Hf3K2OF12 (R-3m, No. 166) by ML-r2SCAN meta-GGA -> hole Fröhlich coupling constant 23
MnSeF5 (Pbcm, No. 57) by ML-r2SCAN meta-GGA -> hole Fröhlich coupling constant 8
CdBi2O6 (P-31m) by ML-r2SCAN meta-GGA -> hole Fröhlich coupling constant 4
CaLiN (F-43m, No. 216) by ML-r2SCAN meta-GGA -> hole Fröhlich coupling constant 3.1
IrTiP (F-43m, No. 216) by ML-r2SCAN meta-GGA -> hole Fröhlich coupling constant 0.30
VCs2Te2Se (C2/m, No. 12) by ML-r2SCAN+rVV10 and r2SCAN -> hole Fröhlich coupling constant 6
RbSbP2O8 (P-3, No. 147) by ML-r2SCAN meta-GGA -> hole Fröhlich coupling constant 8
LaCsSiO4 (P21/m, No. 11) by ML-r2SCAN meta-GGA -> hole Fröhlich coupling constant 11
LiSO3F (C2/m) by ML-r2SCAN+rVV10 and r2SCAN -> hole Fröhlich coupling constant 10
CsSH (P21/m, No. 11) by ML-r2SCAN+rVV10 and r2SCAN -> hole Fröhlich coupling constant 6
Ac2Sb3O9H3 (Pnma, No. 62) by ML-r2SCAN meta-GGA -> hole Fröhlich coupling constant 5
Be2RbC4N7 (Pca21, No. 29) by ML-r2SCAN meta-GGA -> hole Fröhlich coupling constant 7
V2PdNa2O7 (R3c, No. 161) by ML-r2SCAN meta-GGA -> hole Fröhlich coupling constant 4
NaH2PO4 (Fdd2) by ML-r2SCAN meta-GGA -> hole Fröhlich coupling constant 12
Na3SeO4Cl (I4/mcm, No. 140) by ML-r2SCAN meta-GGA -> hole Fröhlich coupling constant 11
BaCaO4 (I41/a) by ML-r2SCAN meta-GGA -> hole Fröhlich coupling constant 8
TmLiO2 (Pnma, No. 62) by ML-r2SCAN meta-GGA -> hole Fröhlich coupling constant 5
K2Ge3 (Fmmm, No. 69) by ML-r2SCAN+rVV10 and r2SCAN -> hole Fröhlich coupling constant 0.9
In5Sb3Te3 (Pmm2, No. 25) by ML-r2SCAN+rVV10 and r2SCAN -> hole Fröhlich coupling constant 0.3
WTaNaO6 (P-421m, No. 113) by ML-r2SCAN meta-GGA -> hole Fröhlich coupling constant 5
ZrGa2ZnN4 (C2/m, No. 12) by ML-r2SCAN meta-GGA -> hole Fröhlich coupling constant 1.4
In2F3 (C2/m, No. 12) by ML-r2SCAN meta-GGA -> hole Fröhlich coupling constant 5
Ir2Al4O9 (Pbam, No. 55) by ML-r2SCAN meta-GGA -> hole Fröhlich coupling constant 3
TiZnSr2O5 (Cmc21, No. 36) by ML-r2SCAN meta-GGA -> hole Fröhlich coupling constant 5